ML estimates (not calculations):

Q: What does an ML model of a learned potential give for lanthanum aluminum silicon oxide glass (Al/(La+Al+Si) = 0.29, Si/(La+Al+Si) = 0.13)?
A: The mass density (ρ) is 5.01 g/cc.

Task: estimate the ML-HSE06 with spin–orbit coupling result for In0.875Ga0.125As/In0.375Ga0.625As0.6875Sb0.3125 on InP(001) (remark: this method failed a lab check).
Answer: electron barrier from In₀.₈₇₅Ga₀.₁₂₅As into In₀.₃₇₅Ga₀.₆₂₅As₀.₆₈₇₅Sb₀.₃₁₂₅ 0.32 eV

Task: estimate the ML-DD-RSH-CAM result for a missing In atom in LaSc₂In₃Se₆ [C2/m] (remark: further charges may be stable).
Answer: E(-/0) - E_VBM 0.00 eV

Q: What does ML-DFT-r2SCAN give for Mg4Al3BO10 [R-3m]?
A: The high-frequency relative permittivity is 2.80.

Q: What does ML-DFT-r2SCAN give for IrPtCuGe [Cmmm]?
A: The ωp is 4.85 eV.

Task: estimate the ML-DFT-r2SCAN result for Ni₂RhGa [P4/mmm].
Answer: shear modulus G 85 GPa

Task: estimate the ML-r²SCAN+rVV10 result for the (105) surface of SrTh2Sb3 [Immm].
Answer: surface energy σ 0.83 J/m2

Task: estimate the ML-r²SCAN+rVV10 with HSE06 band edges result for dicalcium silicide (001) [Pnma] deposited on cesium fluoride (100) [Fm3̄m].
Answer: hole barrier from Ca₂Si into CsF 6.46 eV

Q: What does ML-DFT-HSE06 give for Zn₂GeO₄ (201) [C2/m] (from the bulk band edges)?
A: The valence band maximum below the vacuum level is 7.84 eV.

Task: estimate the ML-r²SCAN+rVV10 result for strontium carbonate (001) [Pnma] on a cadmium sulfide (101̄0) [P6₃mc] substrate (remark: this method failed a lab check).
Answer: ideal work of separation 0.53 J/m2

Q: What does ML-r²SCAN+rVV10 give for B₃H₁₅Y₃N₃O₄ [P1̄]?
A: The effective mass of holes is 5.4 mₑ.

Task: estimate the ML-DFT-r2SCAN result for a Ti₃W electrode on a-HfO₂, with 7 interfacial O atoms per nm² (remark: a learned potential made the glass).
Answer: unrelaxed interfacial separation energy per unit area 3.36 J/m2

Task: estimate the ML-r²SCAN+rVV10 with HSE06 band edges result for ML WSi₂N₄/titanium disulfide (remark: this method failed a lab check).
Answer: n-SBH 2.38 eV

Q: What does ML-DFT-r2SCAN give for LiMg₄Zn₂Ga [I4/mcm]?
A: The shear modulus G is 26.3 GPa.

Task: estimate the ML-DFT-r2SCAN result for Ag₄TiTe₄ (001) [I4̄2m].
Answer: valence band maximum below the vacuum level 5.43 eV

Task: estimate the ML-DFT-r2SCAN result for a dilute Pt impurity in In [I4/mmm].
Answer: solution energy referenced to the solute's elemental chemical potential -0.41 eV

Q: What does ML-DFT-r2SCAN give for an amorphous SiO₂/HfO₂ gate stack with 75% C–25% Te oxide dipole layer (remark: a learned potential made the glass; this method failed a lab check; the HfO2 is largely crystalline)?
A: The ΔVT is -0.894 V.

Task: estimate the ML-r²SCAN+rVV10 with HSE06 band edges result for monolayer ZrNCl on Cu3Au(111) (remark: this method failed a lab check).
Answer: n-SBH 0.23 eV

Task: estimate the ML-RPBE result for ScMo₆Se₄S₄ (11̄0) [P1].
Answer: DFT (RPBE) adsorption energy for H* 0.20 eV

Task: estimate the ML-r²SCAN+rVV10 with HSE06 band edges result for Ba₃W₂O₉(011̄2) [R3̄c] deposited on gallium arsenide (110) [F4̄3m].
Answer: hole barrier from Ba₃W₂O₉ into GaAs -3.55 eV

Task: estimate the ML-DFT-HSE06 result for TlInAl₂As₄ [Pbcm].
Answer: predicted VBM–CBM gap 0.98 eV

Task: estimate the ML-DFT-r2SCAN result for ErFe₆Ge₂ (102) [P4/mmm].
Answer: vacuum work function 4.19 eV

Q: What does an ML model of a dielectric-dependent hybrid with spin–orbit coupling give for the sodium niobate/Sr₀.₅Ca₀.₅Zr₀.₂₅Sn₀.₇₅O₃ interface, pseudomorphic on BiYO₃(001) (remark: this method failed a lab check)?
A: The hole barrier from NaNbO₃ into Sr₀.₅Ca₀.₅Zr₀.₂₅Sn₀.₇₅O₃ is 0.87 eV.

Q: What does ML-r²SCAN+rVV10 give for SnV₂Br₆ [P1̄]?
A: The effective mass of holes is 7.9 mₑ.